Rough figures, taken from calculations and perturbed at random.

Property: metastable (2-/3-) charge transition level above the VBM; system: the lanthanum-vacancy pair (La_Zr–V_O) in ordered Hf0.5Zr0.5O2 (Pc, long-range-ordered alloy); approximate DFT (r2SCAN) value: about 4.65 eV.
We consider the calcium-scandium pair (Ca_Zr–Sc_Zr) in monoclinic zirconia (remark: the host may rearrange around Ca_Zr–Sc_Zr(-1)), for which the approximate DFT (r2SCAN) metastable (1-/2-) charge transition level above the VBM is about 1.03 eV.
For Cl on Te's site next to a vacancy of Te in zinc-blende CdTe (F-43m) (remark: the host may rearrange around Cl_Te–v_Te(-1)), the metastable (0/1-) charge transition level above the VBM expected from approximate DFT (r2SCAN) is about 1.04 eV.
Going by approximate hybrid DFT (HSE06), the metastable (4+/3+) charge transition level above the VBM for Ca on Zr's site next to N on O's site in monoclinic ZrO2 (P21/c) should be about 0.7 eV.
The entry for a silicon vacancy in sinoite (disilicon dinitride oxide) (remark: v_Si can rearrange into a lower defect) records the approximate PBE0 metastable (0/1-) charge transition level above the VBM as about 3.36 eV.
The metastable (5+/4+) charge transition level above the VBM that approximate DFT (r2SCAN) assigns to C on O's site next to C on O's site in beta-Ga2O3 (C2/m) (remark: C_O–C_O(+4) may not be converged; the host may rearrange around C_O–C_O(+4)) is about -0.41 eV.
The metastable (0/1-) charge transition level above the VBM obtained with approximate DFT (r2SCAN) for the oxygen-vacancy pair (O_As–V_As) in zinc blende gallium arsenide (remark: the host may rearrange around O_As–v_As(0); O_As–v_As can rearrange into a lower defect) is about 1.01 eV.
Method: approximate DFT (r2SCAN); property: metastable (1-/2-) charge transition level above the VBM; structure: the titanium-oxygen pair (Ti_Zr–O_i) in m-zirconia; value: about 1.74 eV.
Estimated metastable (0/1-) charge transition level above the VBM for the fluorine-gallium pair (F_O–Ga_Zr) in monoclinic zirconia (P21/c) (approximate hybrid DFT (HSE06)): about 4.48 eV.
Approximate hybrid DFT (HSE06) predicts the metastable (0/1-) charge transition level above the VBM for the strontium-tantalum pair (Sr_Hf–Ta_Hf) in ordered Hf0.5Zr0.5O2 (Pc, long-range-ordered alloy) to be 0.72 eV.
Q: What is the approximate DFT (r2SCAN) metastable (1-/2-) charge transition level above the VBM for the magnesium-silicon pair (Mg_Hf–Si_Hf) in ferroelectric orthorhombic hafnium oxide? A: 0.58 eV.
The metastable (0/1-) charge transition level above the VBM obtained with approximate hybrid DFT (HSE06) for the aluminum-fluorine pair (Al_Si–F_O) in hafnium silicate (I41/amd) is about 7.72 eV.
Modelling F on O's site next to La on Hf's site in HfSiO4 (I41/amd) with approximate hybrid DFT (HSE06), one finds that the metastable (0/1-) charge transition level above the VBM is about 7.2 eV.
If approximate PBE0 is used for N on O's site next to interstitial H in α-Al2O3 (R-3c), the resulting metastable (3+/2+) charge transition level above the VBM is 1.21 eV.
Applied to the carbon-yttrium pair (C_O–Y_Hf) in m-hafnium oxide, approximate hybrid DFT (HSE06) gives the metastable (4+/3+) charge transition level above the VBM as about 2.05 eV.
Within the approximate DFT (r2SCAN) approximation, the metastable (0/1-) charge transition level above the VBM for the silicon-nitrogen pair (Si_C–N_i) in 4H-silicon carbide (P63mc) (remark: Si_C–N_i(0) is lower with its parts further apart; Si_C–N_i can rearrange into a lower defect) takes the value about 2.10 eV.
Density functional theory with approximate hybrid DFT (HSE06) puts the metastable (3+/2+) charge transition level above the VBM for the arsenic-gallium pair (As_N–Ga_i) in wurtzite gallium nitride at 2.87 eV.
